Li6MoN4 (space group P4_2/nmc) by ML-r2SCAN + spin-orbit coupling → conduction spin splitting 0.0 meV
CsRb2TlF6 (space group R3) by ML-r2SCAN + spin-orbit coupling → conduction spin splitting 0.0 meV
rubidium hexabromotellurate (Rb2TeBr6) (space group Fm-3m) by ML-r2SCAN + spin-orbit coupling → conduction spin splitting 0.0 meV
Hg3GeSe2F6 (space group P-3m1) by ML-r2SCAN + spin-orbit coupling → conduction spin splitting 0.0 meV
Te3Pd2Pt3S13 (space group Amm2) by ML-r2SCAN + spin-orbit coupling → conduction spin splitting 5.9 meV
Hg3SnO2F6 (space group P-3m1) by ML-r2SCAN + spin-orbit coupling → conduction spin splitting 0.0 meV
C8H14Cl2Br10 (space group P-1) by ML-r2SCAN + spin-orbit coupling → conduction spin splitting 0.0 meV
Cs4MoO5 (space group P-1) by ML-r2SCAN + spin-orbit coupling → conduction spin splitting 0.0 meV
N6H6BClGa2 (space group P1) by ML-r2SCAN + spin-orbit coupling → conduction spin splitting 0.0 meV
Rb2ICl (space group Pmm2) by ML-r2SCAN + spin-orbit coupling → conduction spin splitting 0.0 meV
MgPuBr6 (space group P-31m) by ML-r2SCAN + spin-orbit coupling → conduction spin splitting 0.0 meV
Tl2GeS3 (space group P-1) by ML-r2SCAN + spin-orbit coupling → conduction spin splitting 0.0 meV
Na2LaIO6 (space group P2_1/c) by ML-r2SCAN + spin-orbit coupling → conduction spin splitting 0.0 meV
Sr13Sb4Te5As2 (space group P2_1/c) by ML-r2SCAN + spin-orbit coupling → conduction spin splitting 0.0 meV
PtC6N2H18Cl2 (space group C2/m) by ML-r2SCAN + spin-orbit coupling → conduction spin splitting 0.0 meV
NiC8F12S4 (space group P-1) by ML-r2SCAN + spin-orbit coupling → conduction spin splitting 0.0 meV
B11H12O6 (space group P-1) by ML-r2SCAN + spin-orbit coupling → conduction spin splitting 0.0 meV
CsNa2Mg3H9 (space group P4/mmm) by ML-r2SCAN + spin-orbit coupling → conduction spin splitting 0.0 meV
BaSrRhNbO6 (space group P222) by ML-r2SCAN + spin-orbit coupling → conduction spin splitting 0.2 meV
Ca5GeBr12 (space group C2/m) by ML-r2SCAN + spin-orbit coupling → conduction spin splitting 0.0 meV
lithium oxybromide (Li3OBr) (space group Pm-3m) by ML-r2SCAN + spin-orbit coupling → conduction spin splitting 0.0 meV
Ba13H15NOSe2 (space group P2_1) by ML-r2SCAN + spin-orbit coupling → conduction spin splitting 0.2 meV
strontium sulfite (SrSO3) (space group Pnma) by ML-r2SCAN + spin-orbit coupling → conduction spin splitting 0.0 meV
Cs3Ho2Br9 (space group R-3c) by ML-r2SCAN + spin-orbit coupling → conduction spin splitting 0.0 meV